Crystal	Symmetry	Method	Hole effective mass m_h* [m₀]
TlCdAsS3	Cmce	ML-r²SCAN+rVV10	1.2